Mg2P2O7 (C2/m), (010)-oriented surface, from the bulk band edges | ML-HSE06 hybrid DFT | ionization energy 7.67 eV
KYGeS3 (P21/m), (001) surface, from the bulk band edges | ML-r2SCAN+rVV10 | ionization energy 3.91 eV
Al8GaS7F13 (P4/nmm), (001)-oriented surface, from the bulk band edges | ML-HSE06 hybrid DFT | ionization energy 8.02 eV
Mn3ZrO5 (P2_1), (101)-oriented surface, from the bulk band edges | ML-HSE06 hybrid DFT | ionization energy 5.24 eV
BeCoSbS2 (Pca2_1), (010)-oriented surface, from the bulk band edges | ML-r2SCAN+rVV10 | ionization energy 5.36 eV
Ba2GaO3 (Cmc2_1), (001)-oriented surface, from the bulk band edges | ML-HSE06 hybrid DFT | ionization energy 2.94 eV
Ge4Si5O18 (C2/c), (11-3)-oriented surface, from the bulk band edges | ML-HSE06 hybrid DFT | ionization energy 9.21 eV
Pb8Ti15TcO39N (Pm), (001)-oriented surface, from the bulk band edges | ML-HSE06 hybrid DFT | ionization energy 4.98 eV
Be3WN4 (P-43m), (331)-oriented surface, from the bulk band edges | ML-r2SCAN meta-GGA | ionization energy 6.35 eV
CsK2RbPt2C4 (P321), (0001)-oriented surface, from the bulk band edges | ML-r2SCAN meta-GGA | ionization energy 1.79 eV
Sr2CoUO6 (P-4), (110)-oriented surface, from the bulk band edges | ML-r2SCAN+U | ionization energy 4.40 eV
GdAmV2O8 (I-4m2), (110)-oriented surface, from the bulk band edges | ML-r2SCAN meta-GGA | ionization energy 6.36 eV
CuV2O6 (P-1), (101)-oriented surface, from the bulk band edges | ML-HSE06 hybrid DFT | ionization energy 8.75 eV
USiSe3 (R-3), (0001)-oriented surface, from the bulk band edges | ML-r2SCAN+rVV10 | ionization energy 5.47 eV
RbK2LiGe2Si2 (P-1), (-111) surface, from the bulk band edges | ML-r2SCAN meta-GGA | ionization energy 2.64 eV
HfCu2W2Br4O17 (Cmcm), (111)-oriented surface, from the bulk band edges | ML-HSE06 hybrid DFT | ionization energy 7.18 eV